Predictions of a model fitted to DFT for materials that may not exist (not calculations):

crystal & space group & theory & remark & result \\
\hline
Pm$\bar{3}$m HoTl(100)/Pa$\bar{3}$ PdSb$_{2}$(100) interface & - & ML-r2SCAN+rVV10 & this method failed a lab check & work of separation 2.8 J/m² \\
C$_{16}$H$_{12}$NiO$_{12}$ & P$\bar{1}$ & ML-r2SCAN+rVV10 & - & mean electron effective mass 5 m_e \\
glassy Si$_{0.52}$Se$_{0.23}$Te$_{0.15}$Sb$_{0.1}$ & - & ML-r2SCAN+D3 & a learned potential made the glass & formation energy -0.1 eV/atom \\
Fm-3m SrTe(100) on I41/a BaWO4(001) & - & ML-r2SCAN+rVV10 with HSE06 band edges & - & valence offset (film less substrate) 3.8 eV \\